Machine-learning estimates, not calculations

According to estimated r2SCAN+rVV10, the Pb (001)/MgF2 (101) (rutile type) interface (remark: this method failed a lab check: a work of adhesion's change between two substrates) has a work of separation (WoS) of 0.29 J m⁻².
At the estimated r2SCAN+rVV10 level, Fm-3m LuS (100)/Im-3m V (100) shows a work of interfacial separation of 2.13 J m⁻².
According to estimated r2SCAN+rVV10, the Cu3Au (111)/VB (111) (CrB type) interface (remark: this method has passed no lab check, and failed one on pairs that react) has a work of separation (WoS) of 3.27 J m⁻².
At the estimated r2SCAN+rVV10 level, Fm-3m Ca(110) on P42/nmc Zn3P2(001) (remark: this method failed a lab check: work of separation) shows a work of interfacial separation of 1.91 J m⁻².